Rough figures, taken from calculations and perturbed at random

formula	symmetry	system	method	remark	result
wurtzite GaN	P63mc	C at a N site paired with a Li atom at an interstitial site	approximate HSE06	-	+1/0 ionization level above the VBM 0.36 eV
ferroelectric orthorhombic HfO2	-	Mg on Hf's site next to Ti on Hf's site	approximate HSE06	the host may rearrange around Mg_Hf–Ti_Hf(+1); a lower state of Mg_Hf–Ti_Hf(+1) may be missing; the host may rearrange around Mg_Hf–Ti_Hf(0)	location of ε(+1/0) above the valence band edge 0.62 eV
4H-SiC	-	single Sc atom replacing Si as a nearest neighbour of the Si_C substitutional defect	approximate HSE06	-	ε(0/-1) referenced to the valence band edge 1.32 eV
alpha-Al2O3	R-3c	interstitial H	approximate HSE06	-	+1/-1 ionization level above the VBM 5.54 eV